Estimated by a model fitted to DFT

ZB GaAs, complex formed by the vanadium interstitial and tin at the gallium position
functional: ML-estimated HSE06
binding energy E_b (positive means attraction) for Fermi energy at mid-gap: -0.24 eV

HfSiO4 (I41/amd), complex formed by the vanadium interstitial and fluorine at the oxygen position
functional: estimated HSE06
binding energy E_b (positive means attraction) for Fermi energy at the conduction band edge: 0.42 eV

zinc blende ZnSe (F-43m), complex formed by lanthanum at the zinc position and indium at the zinc position
functional: ML-HSE06
binding energy E_b (positive means attraction) for (In_Zn–La_Zn)^•• formed from In_Zn^• + La_Zn^•: -0.28 eV

BN (F-43m), complex formed by the cobalt interstitial and sulfur at the nitrogen position
functional: estimated HSE06
remark: shallow levels aren't counted
(+2/+1) CTL below the CBM: 2.25 eV

diamond cubic Si (Fd-3m), complex formed by a substitutional palladium dopant and a substitutional phosphorus dopant
functional: surrogate HSE06
binding energy E_b (positive means attraction) for neutral defects: 1.14 eV

cubic diamond (C), complex formed by the copper interstitial and a substitutional silicon dopant
functional: surrogate HSE06
remark: shallow levels aren't counted
(+1/0) CTL above the VBM: 3.35 eV

w-AlN, complex formed by the potassium interstitial and a vacancy on the aluminum sublattice
functional: ML-HSE06
binding energy E_b (positive means attraction) for neutral defects: 6.05 eV

zinc-blende InP (F-43m), As on In's site next to interstitial Cl
functional: ML-HSE06
binding energy E_b (positive means attraction) for Fermi energy at the conduction band edge: 0.76 eV

polar orthorhombic HfO2 (Pca21), indium interstitial migration, triply positive
functional: ML-predicted HSE06
migration barrier: 2.23 eV

hexagonal La2O3 (P-3m1), complex formed by a vacancy on the oxygen sublattice and beryllium at the lanthanum position
functional: ML-estimated HSE06
remark: shallow levels aren't counted
(+1/0) CTL above the VBM: 4.1 eV

alpha-SnO, complex formed by nitrogen at the oxygen position and carbon at the oxygen position
functional: ML-estimated HSE06
remark: shallow levels aren't counted
(+4/+3) CTL above the VBM: 0.03 eV

α-quartz SiO2 (P3221), complex formed by hafnium at the silicon position and barium at the silicon position
functional: estimated HSE06
binding energy E_b (positive means attraction) for neutral defects: 1.18 eV

hafnium zirconium oxide HfZrO4 (Pc), complex formed by the nitrogen interstitial and nitrogen at the oxygen position, compositionally ordered alloy
functional: surrogate HSE06
remark: shallow levels aren't counted
(+4/+3) CTL above the VBM: 1.51 eV

ZnS (F-43m), Hf migration by the interstitial mechanism, zinc-blende, charge +2
functional: surrogate r²SCAN
migration barrier: 1.33 eV

fluorite CeO2, complex formed by the beryllium interstitial and zinc at the cerium position
functional: estimated HSE06
binding energy E_b (positive means attraction) for (Zn_Ce–Be_i)^••• formed from Zn_Ce^• + Be_i^••: 0.68 eV

ZrO2 (P42/nmc), vanadium migration by the interstitial mechanism, tetragonal, charge +2
functional: ML-r²SCAN
migration barrier: 2.53 eV

cubic In2O3, complex formed by germanium at the indium position and bromine at the oxygen position
functional: estimated HSE06
remark: shallow levels aren't counted
(+4/+2) CTL above the VBM: 0.1 eV

cubic BAs, complex formed by antimony at the boron position and calcium at the boron position
functional: ML-estimated HSE06
remark: shallow levels aren't counted
(+2/+1) CTL above the VBM: 0 eV

β-Ga2O3, complex formed by silicon at the oxygen position and sulfur at the oxygen position
functional: ML-HSE06
binding energy E_b (positive means attraction) for neutral defects: 0.67 eV

rhombohedral LaAlO3 (R-3c), Be on Al's site next to In on La's site
functional: ML-HSE06
binding energy E_b (positive means attraction) for (Be_Al–In_La)′ formed from Be_Al′ + In_La^×: 0.11 eV

bcc Nb (Im-3m), niobium-vacancy-assisted migration of niobium-site magnesium
functional: ML-r²SCAN
migration barrier: 0.87 eV

zincite (ZnO), complex formed by antimony at the zinc position and fluorine at the oxygen position
functional: ML-predicted HSE06
binding energy E_b (positive means attraction) for Fermi energy at the conduction band edge: 0.24 eV

β-Si3N4, complex formed by the manganese interstitial and lanthanum at the silicon position
functional: ML-predicted HSE06
remark: shallow levels aren't counted
(+1/0) CTL above the VBM: 2.47 eV

rock salt MgO (Fm-3m), selenium interstitial migration, doubly positive
functional: surrogate HSE06
migration barrier: 1.47 eV

indium gallium zinc oxide InGaZnO4 (P2/m), complex formed by the nitrogen interstitial and phosphorus at the zinc position, compositionally ordered alloy
functional: ML-HSE06
binding energy E_b (positive means attraction) for neutral defects: 2.14 eV

zinc blende GaP (F-43m), complex formed by the fluorine interstitial and fluorine at the phosphorus position
functional: ML-estimated HSE06
remark: shallow levels aren't counted
(+1/−1) CTL above the VBM: 1.69 eV

α-CaF2, complex formed by aluminum at the calcium position and silver at the calcium position
functional: ML-predicted HSE06
binding energy E_b (positive means attraction) for (Ag_Ca–Al_Ca)^• formed from Ag_Ca^× + Al_Ca^•: 0.4 eV

CuAu-I ordered InGaAs2, complex formed by hafnium at the indium position and fluorine at the arsenic position, compositionally ordered alloy
functional: estimated HSE06
remark: shallow levels aren't counted
(+1/−1) CTL above the VBM: 0.61 eV

wurtzite GaN (P63mc), complex formed by titanium at the gallium position and cadmium at the gallium position
functional: surrogate HSE06
binding energy E_b (positive means attraction) for (Cd_Ga–Ti_Ga)^• formed from Cd_Ga^× + Ti_Ga^•: 0.25 eV

GeO2 (P42/mnm), B migration by the interstitial mechanism, rutile, charge +3
functional: ML-predicted r²SCAN
migration barrier: 1.04 eV

4H-SiC (P63mc), Bi on C's site next to Ge on Si's site
functional: estimated HSE06
binding energy E_b (positive means attraction) for (Bi_C–Ge_Si)^• formed from Bi_C^• + Ge_Si^×: -0.07 eV

zinc telluride ZnTe (F-43m), complex formed by the chlorine interstitial and tin at the zinc position
functional: ML-HSE06
binding energy E_b (positive means attraction) for Fermi energy at mid-gap: 0.58 eV